Properties predicted by machine learning for real and hypothetical materials (not simulated directly)

Q: What does ML-r2SCAN+rVV10 give for amorphous Si$_{0.52}$Ge$_{0.38}$Mg$_{0.1}$O$_{x}$ (remark: a learned potential made the glass)?
A: The Young's modulus is 60 GPa.

Task: estimate the ML-r2SCAN+rVV10 result for amorphous Ge–Sb–Se (41 at.% Ge, 55 at.% Sb and 4 at.% Se) (remark: a learned potential made the glass).
Answer: Young's modulus 43.2 GPa

Q: What does ML-DFT-r2SCAN give for amorphous Ni–B (72 at.% Ni and 28 at.% B) (remark: a learned potential made the glass; the modulus is about 15% above a fully relaxed glass's)?
A: The Young's modulus is 145 GPa.

Task: estimate the ML-DFT-r2SCAN result for amorphous Co–Fe–B (53 at.% Co, 26 at.% Fe and 21 at.% B) (remark: a learned potential made the glass; the modulus is about 15% above a fully relaxed glass's).
Answer: Young's modulus 182 GPa